Estimates, from a fitted model

# ML-estimated energy gap [electron volts]
TlBr3 2.2
MnSnAgO4 1.8
Ni2Cr4Li5SbO19 1.7
BaPdBr4O12 2.3
TlBiS1.8Te0.2 0.56
CsSn0.69Ge0.31Br3 1.9
NaSi3P3 2.2
Na2Si2Zn0.03Hg2.97S8 2.9
InP0.08As0.92 0.45
Fe2WO5 1.9
Bi2O0.05Te1.95Se 0.26
Rb1.25Cs0.75Cd5As4 0.53
Hg3H4S1.7Mo0.3O11 [C2/c, monoclinic] 3.8
ZrTe2O8 3.5
TaTmO4 5.1
CrSi1.95Sn0.05 0.39